Output of a DFT surrogate for known or invented materials (not first-principles results)

When the Al0.9375In0.0625Sb–Ga0.125In0.875As heterointerface on a (001) InP substrate is calculated with ML-HSE06 with spin–orbit coupling, the estimated band gap of In0.0625Al0.9375Sb is 1.00 eV.
When the Al0.0625Ga0.9375As0.5625Sb0.4375–Al0.875In0.125As heterointerface on a (001) In0.35Ga0.65As substrate is calculated with ML-HSE06 with spin–orbit coupling, the estimated band gap of Al0.0625Ga0.9375As0.5625Sb0.4375 is 0.87 eV.
When the In0.9375Al0.0625As0.75Sb0.25–GaSb heterointerface on a (110) InP substrate is calculated with ML-HSE06 with spin–orbit coupling, the estimated band gap of In0.9375Al0.0625As0.75Sb0.25 is 0.209 eV.
When the Ga0.375In0.625P–In0.625Ga0.375As0.5P0.5 heterointerface on a (001) In0.25Al0.75As substrate is calculated with ML-HSE06 with spin–orbit coupling, the estimated band gap of In0.625Ga0.375P is 1.60 eV.